Surrogate-model predictions

ML-estimated HSE run on bixbyite In2O3, O–Ag complex (O_i–Ag_In) (remark: shallow levels aren't counted) finished: (−/2−) level's depth below the conduction band minimum = 0.49 eV